Estimated by a model fitted to DFT

estimated r2SCAN+rVV10 run on Cu(110) covered by Cd(10-10) finished: work per unit area to separate the interface into two free surfaces = 2.37 J/m^2
estimated r2SCAN+rVV10 run on Gd2BiO2(103) covered by LaZn(110) finished: work per unit area to separate the interface into two free surfaces = 1.68 J/m^2
estimated r2SCAN+rVV10 run on CoCr2O4(110) covered by Ni(110) (remark: this method failed a lab check: work of separation) finished: work per unit area to separate the interface into two free surfaces = 1.65 J/m^2
estimated r2SCAN+rVV10 run on NaNO3(10-14) covered by PtS(112) finished: work per unit area to separate the interface into two free surfaces = 0.75 J/m^2
estimated r2SCAN+rVV10 run on SrCN2(11-20) covered by NiSi2(111) (remark: this method failed a lab check: work of separation) finished: work per unit area to separate the interface into two free surfaces = 1.05 J/m^2
estimated r2SCAN+rVV10 run on ScSi(010) covered by CoSi2(110) finished: work per unit area to separate the interface into two free surfaces = 2.57 J/m^2
estimated r2SCAN+rVV10 run on CoSi(110) covered by V(110) finished: work per unit area to separate the interface into two free surfaces = 4.46 J/m^2
estimated r2SCAN+rVV10 run on YbIn(100) covered by LuPd(110) finished: work per unit area to separate the interface into two free surfaces = 2.22 J/m^2
estimated r2SCAN+rVV10 run on TaMoN(001) covered by Nb3S4(11-20) finished: work per unit area to separate the interface into two free surfaces = 1 J/m^2
estimated r2SCAN+rVV10 run on In(101) on SrF2(110) (fluorite structure) (remark: this method failed a lab check: a work of adhesion's change between two substrates) finished: reversible work per unit area to separate the interface into two free surfaces = 0.34 J/m^2
estimated r2SCAN+rVV10 run on InNbO4(110) covered by GaSb(110) finished: work per unit area to separate the interface into two free surfaces = 0.78 J/m^2
estimated r2SCAN+rVV10 run on Ti2O(10-10) covered by PtSe2(0001) finished: work per unit area to separate the interface into two free surfaces = 2.96 J/m^2
estimated r2SCAN+rVV10 run on AlB2(0001) covered by HfTe5(021) finished: work per unit area to separate the interface into two free surfaces = 1.04 J/m^2
estimated r2SCAN+rVV10 run on NdTe(100) covered by TiIr3(111) finished: work per unit area to separate the interface into two free surfaces = 2.51 J/m^2
estimated r2SCAN+rVV10 run on CuAlS2(101) covered by Pb(100) (remark: this method failed a lab check: work of separation) finished: work per unit area to separate the interface into two free surfaces = 0.56 J/m^2
estimated r2SCAN+rVV10 run on Ca(001) on TiO2-ended BaTiO3(001) (cubic perovskite structure) (remark: this method failed a lab check: a work of adhesion's change between two substrates) finished: reversible work per unit area to separate the interface into two free surfaces = 2.63 J/m^2
estimated r2SCAN+rVV10 run on Pnma ScAlO3(100) on F-43m BeS(100) finished: work per unit area to separate the interface into two free surfaces = 1.63 J/m^2
estimated r2SCAN+rVV10 run on B(10-11) covered by TaGe2(0001) (remark: this method failed a lab check: work of separation) finished: work per unit area to separate the interface into two free surfaces = 3.48 J/m^2
estimated r2SCAN+rVV10 run on Ir(110) covered by PtCoO2(01-12) finished: work per unit area to separate the interface into two free surfaces = 3.15 J/m^2
estimated r2SCAN+rVV10 run on LaInO3(100) covered by Hf5Si3(10-10) (remark: this method failed a lab check: work of separation) finished: work per unit area to separate the interface into two free surfaces = 3.49 J/m^2
estimated r2SCAN+rVV10 run on CuSe2(001) covered by LaTe(100) finished: work per unit area to separate the interface into two free surfaces = 2.11 J/m^2
estimated r2SCAN+rVV10 run on IrSi(011) covered by YAg(111) finished: work per unit area to separate the interface into two free surfaces = 3.06 J/m^2
estimated r2SCAN+rVV10 run on BaSiO3(001) covered by InAs(110) finished: work per unit area to separate the interface into two free surfaces = 0.41 J/m^2
estimated r2SCAN+rVV10 run on Li2ZrF6(10-10) covered by Ti5Se4(110) (remark: this method failed a lab check: work of separation) finished: work per unit area to separate the interface into two free surfaces = 0.42 J/m^2